According to ML-r2SCAN+rVV10 with HSE06 band edges, monolayer WSi2N4 on As(0001) (remark: this method failed a lab check) has a φ_Bn of 1.50 eV.

According to ML-r2SCAN, a film of crystalline V₃Ti on amorphous hafnium oxide, with 4.5 interfacial O atoms per nm² (remark: a learned potential made the glass; this method failed a lab check) has an effective metal work function of 3.72 eV.

According to ML-r2SCAN, the (100) surface plane of NaZr₃N₃H (No. 221) has an electron work function of 2.12 eV.

According to ML-r2SCAN+rVV10 with HSE06 band edges, Re(0001) on BaWO4(101) (scheelite structure) has a φ_Bn of 2.06 eV.